hexagonal Al23 Ga4 in P6_3/mmc
functional: ML-r²SCAN
maximum phonon frequency: 358 cm⁻¹

tetragonal Al1 Ni2 Sc3 in P4/mmm
functional: ML-r²SCAN
reflection dip wavelength λ_dip: 544 nm